Approximate values from a learned model for materials that may not exist.

KC6O3SiH2Cl2 [P-1], K migration by the interstitial mechanism, charge: 1, path: the easiest
functional: ML-r2SCAN+rVV10 on a learned potential's paths
migration barrier: 0.57 eV